crystal, symmetry, method, estimated band gap [eV]
KPbMnBr5, C2/c, ML-hybrid DFT (HSE06), 4.1
Sb2O5, C2, ML-hybrid DFT (HSE06), 2.4
C17H14NOAg, P2_1/m, ML-hybrid DFT (HSE06), 3.2
Ag8Al6RhOsF32, P-1, ML-hybrid DFT (HSE06), 2.4
K2CaCe2Tl2Br12, Cmc21, ML-hybrid DFT (HSE06), 4.2
NiBi5S7O7, P21/c, ML-hybrid DFT (HSE06), 0.8
Li3TiSe4, P-43m, ML-DD-RSH-CAM with spin-orbit coupling, 3.2
Sc5SnSe4, I4/m, ML-hybrid DFT (HSE06), 0.0